Approximate values: calculated results with some random noise added.

[approximate DFT-r2SCAN] The segregation energy per defect for a Σ3(111) grain boundary in Mo with C in hole 3, in a 2-fold cell is about -1.3 eV.
For reference, the approximate r2SCAN (VASP, relaxed) segregation energy from the bulk for sulfur incorporated interstitially in an amorphous Ti0.50Si0.50 film contacting Si (site 1 of sample 23, with 2 titanium and 3 silicon neighbors) is -3.45 eV.
Result for Hf on Al's site next to Zr on Al's site in wurtzite AlN (P63mc), approximate DFT-HSE06 level, binding energy (positive if they attract) (between neutral defects): 1.54 eV.
Turning to the Ga_Sn-Va_O associate in rutile tin(IV) oxide, the approximate PBE0 transition level above valence band (+2/+1) amounts to 0.09 eV.
The approximate r2SCAN with HSE06 band edges prediction for the electron barrier of the interface between V2AlC and ZnO(000-1) (remark: this method failed its lab check) is -0.2 eV.
For the binding energy (positive if they attract) (N_O(+4) + Cu_i(+2) → N_O–Cu_i(+6)) of the N_O-Cu_i associate in monoclinic hafnium(IV) oxide (P21/c) (remark: the host may rearrange around N_O–Cu_i(+6); N_O–Cu_i(+6) may not be converged), approximate DFT-r2SCAN yields about -1.2 eV.
Entry for the Mo_W-Va_S associate in 2H-tungsten(IV) sulfide: approximate DFT-r2SCAN transition level above valence band (0/-1) = about 0.85 eV.
Q: What is the approximate DFT-HSE06 transition level below conduction band (+2/+1) for the Mg_Al-Cu_i associate in sapphire (aluminum(III) oxide) (remark: Mg_Al–Cu_i(+2) can rearrange into a lower defect; Mg_Al–Cu_i can rearrange into a lower defect)? A: 6.76 eV.
System: the Mg_B-Va_B associate in h-boron nitride (P63/mmc) (remark: Mg_B–v_B(-1) has rearranged away from the named sites; Mg_B–v_B(-2) may not be converged; Mg_B–v_B can rearrange into a lower defect); functional: approximate PBE0; transition level above valence band (-1/-2): about 3.8 eV.
Property: hole barrier from the lower sheet into the upper; system: 1L-PtTeS/1L-PtTeSe (remark: this method failed a lab check: barrier for holes); approximate r2SCAN+rVV10 with HSE06 band edges value: 0.8 eV.
For a system consisting of sample 14 of the contact of amorphous Ti0.50Si0.50 on silicon with Si replaced by P at plane 4, site 4 (4 Si neighbours), the approximate HSE06 (VASP, unrelaxed, k points: 2) shift of the electron barrier is about -0.5 eV.
